Estimates, from a fitted model

For each compound: ML-estimated cell parameter c [angstroms]; ML-estimated formation enthalpy per atom [eV/atom]; ML-estimated atomic volume [Å³]
GeVF6 (R-3): 16.17 -2.8 13.7
SnNi2SiP4 (I-4): 8.14 -0.32 16.3
Sr2Er2Ga9Ni (P4/nmm): 9.43 -0.56 20
Fe7Te10I (P-31m): 6.76 -0.17 23
Ti0.37Sn0.63O2 (P4_2/mnm): 6.04 -2.4 11.3
Sc3As5 (P4/ncc): 6.23 -1.0 19.2
Li3SmSn2 (P-3m1): 9.63 -0.60 21
DyOSn (P6_3mc): 11.20 -2.4 20
NdGa3(CaO3)4 (R32): 11.60 -2.8 13.8
Er6Ni(GeS7)2 (P6_3): 6.09 -1.7 20
TiNbFeS6 (P42/mnm): 7.94 -1.1 18.3
BaZn(CO3)2 (R-3m): 21.04 -2.1 12.2
Gd6WO12 (R-3): 9.56 -3.5 14.1
Rb0.49K0.51Na3SnO4 (I4_1/a): 8.80 -1.8 16.4
Dy3GaNiSe7 (P6_3): 5.90 -1.5 23
Co8S9 (R-3m): 9.05 -0.50 13.8
Sr2SnGe2 (P4/mbm): 4.755 -0.61 28
Rb3B6IO10 (R3m): 9.72 -2.5 14.5
Na4NF (R-3m): 15.06 -1.0 16.4
Bi1.21Sb0.79Te3 (R-3m): 35.15 -0.14 33
CaCo2C2 (I4/mmm): 9.62 -0.17 12.0
Eu2MnTe2O2 (P4_2/nmc): 12.17 -2.2 22
Sr2MnGaO3.97F2.03 (P4/mmm): 10.71 -3.0 12.8
Sr6CoN5 (P63/mcm): 11.81 -0.77 21